Properties predicted by machine learning for known or invented materials

* intermetallic NbCrPt2 (#123): ML-r2SCAN mean atomic volume 15.2 Å³ per atom
* intermetallic La5AgIn2 (#55): ML-r2SCAN (remark: probably metallic, and in good metals electrons carry most of the heat) κ_min 0.336 W/m-K
* Sr8O7(O2) (P4/mmm): ML-r2SCAN with spin–orbit coupling conduction band spin-splitting energy 0.0 meV
* Na3BP2 (#14), Si substitutional on B (Si(B)): ML-HSE06 (remark: further charges may be stable) donor ionization energy (+1/0) 1.72 eV
* BaAs2S4 (#9): ML-r2SCAN+rVV10 shifted to the HSE06 gap refractive index at 589 nm 2.73
* Rb3Ag2Br7 (rubidium silver bromide) (#139): ML-r2SCAN+rVV10 D(EF) 0.194 per eV per atom
* Ce3GaAsRuO2 (#83): ML-r2SCAN mean atomic volume 19.2 Å³ per atom
* BaIn2SeS4 (#14): ML-r2SCAN+rVV10 and r2SCAN Fröhlich electron-phonon coupling parameter for holes 2.48
* Be2Si5N8 (#31): ML-r2SCAN D_calc 3.18 g/cc
* intermetallic Pd4ZnAl5 (#123): ML-r2SCAN −Re(ε)/Im(ε) at a wavelength of 633 nm 0.52
* CoRuSbO6 (#102): ML-r2SCAN cV(298 K) 0.432 kJ/(kg K)
* intermetallic MoCu5Al6 (#65): ML-r2SCAN C12 67 GPa